Properties of SrMn(TiO3)2
ML-estimated refractive index n: 2.4